Surrogate-model predictions

α-quartz silica, complex of tellurium substituting for oxygen and the oxygen self-interstitial by ML-predicted DFT-HSE06 (remark: shallow levels aren't counted) => (+2/+1) thermodynamic transition level above the valence band edge 0.89 eV
wurtzite GaN [P63mc], Be on Ga's site next to interstitial Ga by ML-DFT-HSE06 => binding energy Eb (positive means attraction) for n-type limit, EF = Ec 2.3 eV
diamond-cubic Ge [Fd-3m], C on Ge's site next to Se on Ge's site by ML-DFT-HSE06 => binding energy Eb (positive means attraction) for neutral defects 0.44 eV
β-gallium(III) oxide [No. 12], complex of beryllium substituting for gallium and molybdenum substituting for gallium by ML-estimated DFT-HSE06 => binding energy Eb (positive means attraction) for Be_Ga^{-1} + Mo_Ga^{0} ⇌ (Be_Ga-Mo_Ga)^{-1} 0.09 eV
rutile tin dioxide, complex of an interstitial cobalt atom and an interstitial sodium atom by estimated DFT-HSE06 => binding energy Eb (positive means attraction) for Co_i^{+3} + Na_i^{+1} ⇌ (Co_i-Na_i)^{+4} -0.9 eV
α-calcium fluoride, complex of beryllium substituting for calcium and silicon substituting for calcium by ML-predicted DFT-HSE06 => binding energy Eb (positive means attraction) for neutral defects 1.22 eV
hafnon (hafnium silicate), complex of aluminum substituting for hafnium and gallium substituting for hafnium by estimated DFT-HSE06 (remark: shallow levels aren't counted) => (+1/0) thermodynamic transition level above the valence band edge 0.3 eV
α-tin monoxide [No. 129], complex of gallium substituting for tin and strontium substituting for tin by ML-estimated DFT-HSE06 => binding energy Eb (positive means attraction) for p-type limit, EF = Ev 0.13 eV
monoclinic hafnia [No. 14], complex of aluminum substituting for hafnium and arsenic substituting for oxygen by ML-DFT-HSE06 => binding energy Eb (positive means attraction) for Al_Hf^{-1} + As_O^{+3} ⇌ (Al_Hf-As_O)^{+2} 3.07 eV
scandia (Sc2O3) [No. 206], Ca_i diffusion, bixbyite, +2 charge state by ML-estimated DFT-r2SCAN => migration barrier 1.83 eV
zinc sulphide (ZnS) [No. 216], vacancy-assisted diffusion of substitutional niobium on zinc sites, zinc-blende, -2 charge state by estimated DFT-r2SCAN => migration barrier 1.57 eV
Ni [Fm-3m], Ba migration by the vacancy mechanism, fcc, on Ni's site, paired with a vacancy of Ni by surrogate DFT-r2SCAN => migration barrier 1.75 eV
diamond cubic silicon, complex of copper at a substitutional site and an interstitial fluorine atom by ML-DFT-HSE06 => binding energy Eb (positive means attraction) for EF = Ev + Eg/2 1.24 eV
yttrium oxyfluoride (YOF) [No. 166], Cr_i diffusion, rhombohedral, +3 charge state by ML-estimated DFT-r2SCAN => migration barrier 2.09 eV
zinc blende SiGe, complex of oxygen substituting for silicon and a germanium monovacancy, modeled as an ordered alloy by ML-predicted DFT-HSE06 => binding energy Eb (positive means attraction) for EF = Ev + Eg/2 2.6 eV
cuprite copper(I) oxide, complex of carbon substituting for oxygen and yttrium substituting for copper by ML-estimated DFT-HSE06 (remark: shallow levels aren't counted) => (+1/0) thermodynamic transition level above the valence band edge 0.86 eV
wurtzite zinc oxide [No. 186], complex of molybdenum substituting for zinc and titanium substituting for zinc by ML-predicted DFT-HSE06 => binding energy Eb (positive means attraction) for EF = Ev + Eg/2 -1.43 eV
zirconium dioxide (ZrO2) [No. 137], vacancy-assisted diffusion of substitutional strontium on zirconium sites, tetragonal, -6 charge state by ML-estimated DFT-HSE06 => migration barrier 3.22 eV
tungsten disulfide (WS2) [No. 194], Ge_i diffusion, bulk 2H, neutral by ML-DFT-r2SCAN => migration barrier 1.01 eV
HZO (HfZrO4) [No. 7], complex of bromine substituting for oxygen and calcium substituting for hafnium, modeled as an ordered alloy by surrogate DFT-HSE06 => binding energy Eb (positive means attraction) for Fermi level at the host's own trapped hole's level 1.05 eV
titanium dioxide (TiO2) [No. 141], F_i diffusion, anatase, +1 charge state by surrogate DFT-r2SCAN => migration barrier 1.55 eV
2H-WSe2 [P63/mmc], Ga on Se's site next to interstitial C by estimated DFT-HSE06 => binding energy Eb (positive means attraction) for Ga_Se^{-1} + C_i^{0} ⇌ (Ga_Se-C_i)^{-1} 1.73 eV
Rh [Fm-3m], Ga migration by the vacancy mechanism, fcc, on Rh's site, paired with a vacancy of Rh by surrogate DFT-r2SCAN => migration barrier 1.71 eV
4H-silicon carbide, complex of magnesium substituting for silicon and an interstitial fluorine atom by ML-estimated DFT-HSE06 (remark: shallow levels aren't counted) => (+1/0) thermodynamic transition level above the valence band edge 0.52 eV
2H-aluminum nitride, complex of cadmium substituting for aluminum and chlorine substituting for nitrogen by ML-DFT-HSE06 => binding energy Eb (positive means attraction) for p-type limit, EF = Ev 0.43 eV
aluminum oxide (Al2O3) [No. 12], Fe_i diffusion, θ-phase, +2 charge state by ML-predicted DFT-r2SCAN => migration barrier 0.55 eV
carbon (C) [No. 227], Cr_i diffusion, diamond-cubic, neutral by ML-predicted DFT-HSE06 => migration barrier 2.92 eV
3C-gallium phosphide, complex of niobium substituting for gallium and an interstitial iron atom by ML-DFT-HSE06 => binding energy Eb (positive means attraction) for Nb_Ga^{-1} + Fe_i^{0} ⇌ (Nb_Ga-Fe_i)^{-1} 0.51 eV
wurtzite BeO [P63mc], C on Be's site next to Mo on Be's site by ML-predicted DFT-HSE06 => binding energy Eb (positive means attraction) for EF = Ev + Eg/2 0.73 eV
beta-silicon nitride [No. 176], complex of silver substituting for silicon and germanium substituting for silicon by ML-estimated DFT-HSE06 (remark: shallow levels aren't counted) => (0/-1) thermodynamic transition level above the valence band edge 0.98 eV
zinc blende ZnSe, complex of tin substituting for zinc and an interstitial hydrogen atom by ML-estimated DFT-HSE06 => binding energy Eb (positive means attraction) for Sn_Zn^{0} + H_i^{+1} ⇌ (Sn_Zn-H_i)^{+1} 1.29 eV
CuAu-type InGaAs2, complex of aluminum substituting for indium and yttrium substituting for gallium, modeled as an ordered alloy by ML-predicted DFT-HSE06 => binding energy Eb (positive means attraction) for Al_In^{0} + Y_Ga^{0} ⇌ (Al_In-Y_Ga)^{0} 0.07 eV